Within ML-r²SCAN+rVV10 with HSE06 band edges, Zr-terminated orthorhombic perovskite-structured SrZrO3(010) with a Re(0001) overlayer is found to have a Schottky barrier to the conduction band of 1.91 eV. BiNiO3 in R3 was studied in ML-r²SCAN, where its average electron effective mass equals 1.73 m_0. amorphous indium silicon zinc oxide (Si/(In+Si+Zn) = 0.19, Zn/(In+Si+Zn) = 0.13) was studied in ML-r²SCAN (remark: a learned potential made the glass), where its εs equals 13.4. amorphous SiO2/HfO2 with a mixed-oxide dipole layer (50% Na, 50% P) was studied in ML-r²SCAN (remark: a learned potential made the glass; this method failed a lab check; the HfO2 is largely crystalline), where its threshold voltage shift equals -0.996 V. Within ML-r²SCAN, NiPdZnAl in F-43m is found to have an ωp of 7.68 eV. A (001)-oriented surface of RhAu2Zn in P4/mmm was studied in ML-r²SCAN, where its vacuum work function equals 4.70 eV. The neutral Te vacancy (V_{Te}) in In2SiTe in I-42d (under tellurium-rich conditions) was studied in ML-r²SCAN, where its ΔEf equals 2.78 eV. LaAu2ZnAl2 in P-3m1 was studied in ML-r²SCAN, where its enthalpy of formation equals -0.64 eV per atom. Within ML-r²SCAN and r²SCAN+rVV10, Tl2CuVS4 in Fddd is found to have a static dielectric constant κ of 19.4. Na2SrGeP6 in P63/mmc was studied in ML-r²SCAN, where its modulus of rigidity (G) equals 15.4 GPa. Rb3GaS3 in C2/m was studied in ML-HSE, where its predicted band gap equals 3.71 eV. Nb in Ni at 500 K was studied in ML-r²SCAN, where its grain boundary segregation free energy equals -0.62 eV. Within ML-r²SCAN with HSE06 band edges, the Zr5Pb3/F-terminated diamond(110) contact (remark: this method failed a lab check) is found to have a Schottky barrier to the conduction band of 0.62 eV. Within ML-DD-r²SCANH with spin-orbit coupling, Po2BiB3O10 in C2/m is found to have a predicted band gap of 4.20 eV. Within ML-r²SCAN, MgCrF6·2H2O in P21/c is found to have an enthalpy of formation of -2.35 eV per atom. Within ML-r²SCAN+rVV10 with HSE06 band edges, monolayer TiS3 on Os(0001) (remark: this method failed a lab check) is found to have a Schottky barrier to the conduction band of 0.05 eV.